Estimates, from a fitted model

For each compound: ML-estimated compression modulus [GPa]; ML-estimated formation enthalpy per atom [eV per atom]; ML-estimated room-temperature thermal conductivity [W/(cm K)]
CoPO3: 90 -2.03 0.0410
Pr2Ge3O9: 110 -2.69 0.0267
RbLaIrSe4: 38 -1.24 0.0131
In4SiC4: 100 0.40 0.069
Cs5HgZn6I19: 11 -1.06 0.00346
KSrCa6V7O25: 65 -2.91 0.0226
La0.1Sm1.9Ir2O7 (Fd-3m): 200 -2.30 0.0336
RbTiFeO4: 58 -2.48 0.0256
CaNd2Mo2O8: 130 -2.94 0.0261
Mn4Nb2Se9: 46 -0.86 0.0201
CeRuIn5: 80 -0.41 0.263
Dy3Sb: 56 -0.73 0.0347
Sm2Cr2Te6Cl2O17: 47 -1.86 0.0114
iron dinitride: 230 0.14 0.472
Co0.23Au0.77 (#225): 160 0.09 0.434
Mn0.38Cr0.62S: 70 -0.90 0.0287
BePt: 230 -0.71 0.67
Ce0.36Sm0.64O1.925 (#225): 170 -3.72 0.056
Co0.9P0.1 (#64): 190 -0.15 0.178
CrAg3IO4: 67 -0.94 0.0070
TmTiS: 100 -1.46 0.092
Hg0.89Mg0.11Se: 53 -0.34 0.0070
BaYSn4N7: 140 -0.48 0.052
AlYbAu: 90 -0.73 0.194
Nb0.15Mo0.85B2: 280 -0.46 0.500
CdPdO2: 140 -0.95 0.081
CsEuFe4N4: 80 -0.53 0.0493
ErHSeO5: 78 -1.96 0.0186
Ho0.06Sc0.94Pd3O0.35: 160 -1.02 0.288
Rb6GeTe5: 13 -1.00 0.0061
cuprous fluoride: 62 -1.20 0.0226
La4GaO3: 90 -2.54 0.098